Source of all values: a machine-learned model estimating the named method's output, not calculations or measurements. Some random noise has been added.

For the Nb_i defect at the Si(001) face beneath a layer of amorphous Al0.6Si0.4O1.7 (remark: an idealized interface; a learned potential made the glass), we find the estimated DFT-r2SCAN segregation energy (negative when the best interface site is more stable than a site inside the semiconductor) to be -0.2 eV.
The estimated DFT-HSE06 functional places the interstitial-to-cluster binding energy for the complex formed when a single Zn interstitial joins a vacancy decorated with two B on adjacent substitutional sites in Si (remark: all defects neutral) at 4.2 eV.
If you need the solute segregation energy (energy with the dopant at its preferred interface site less that with it in the semiconductor) for an interstitial Nb atom at the Eu (bcc)/Si(001) interface (remark: an idealized interface), estimated DFT-r2SCAN gives -3.9 eV.
In the case of the Co-Te pair (Co_Ge–Te_Ge) in diamond-cubic germanium, the Eb for neutral pair from neutral constituents (> 0 is attractive) from estimated DFT-HSE06 is 1.8 eV.
Based on estimated DFT-r2SCAN, the relaxed adhesion energy (work per area to split the interface, minimized over which surface keeps the impurity) for an overlayer of Pd(111) on Pt-terminated PtCoO2(0001) (delafossite structure) with a sheet density of 1.3e15 N atoms per cm² at the buried interface (remark: not checked against measurements) is estimated at about 0.9 J/m².
Using estimated DFT-HSE06, we find that the binding energy E_b (neutral pair from neutral constituents, > 0 is attractive) for the (Co_{Ge}–Tiᵢ) defect complex in diamond-cubic germanium is about 2.44 eV.
For Cu3Au(111) on TiSi2(111) (C49 structure) with 2.9e14 atoms/cm² of H where the two meet (remark: not checked against measurements), the separation energy per unit area (after relaxation, impurity kept on the side that minimizes the energy) expected from estimated DFT-r2SCAN is 2.1 J/m².
For Zn(0001) on MoSi2(110) (molybdenum disilicide structure) with Cr at a dose of 1.1e15 cm^-2 trapped beneath the film (remark: not checked against measurements), we find the estimated DFT-r2SCAN work of separation (relaxed separated slabs minus the joined interface, per unit area, with the impurity on its preferred side) to be 3.44 J/m².
The estimated DFT-r2SCAN number for the solute segregation energy (energy with the dopant at its preferred interface site less that with it in the semiconductor) of one Sc atom in an interstitial position placed at the ZrSi (FeB type)-on-Si(110) interface (remark: an idealized interface) is -1.30 eV.
